Surrogate-model predictions

compound  symmetry  system  functional  result
diamond cubic Si  Fd-3m  Pt on Si's site next to interstitial Si  ML-estimated HSE  binding energy for (Pt_Si–Si_i)^-1 formed from Pt_Si^-1 + Si_i^0 (positive if bound) 2.42 eV
alpha-quartz GeO2  P3121  Ag on Ge's site next to a vacancy of O  ML-estimated HSE  binding energy for (Ag_Ge–V_O)^0 formed from Ag_Ge^-2 + V_O^+2 (positive if bound) 4.2 eV